Machine-learning estimates, not calculations

According to estimated r²SCAN+rVV10, P$\bar{3}$1m Ta$_2$N(0001)/C2/m Sc$_2$Si$_2$O$_7$(110) (remark: this method failed a lab check: work of separation) has a work of separation of 1.82 J/m².

At the estimated r²SCAN+rVV10 level, P6$_3$/mmc PtSn(10$\bar{1}$0)/Fm$\bar{3}$m Al(111) shows a work of separation of 1.95 J/m².

According to estimated r²SCAN+rVV10, P2$_1$/m Nb$_2$Se$_3$(10$\bar{1}$)/Fm$\bar{3}$m Rb$_2$TeCl$_6$(100) (remark: this method failed a lab check: work of separation) has a work of separation of 0.23 J/m².

At the estimated r²SCAN+rVV10 level, Im-3m Ta(100) on R-3c Ti2O3(01-12) shows a work of separation of 2.77 J/m².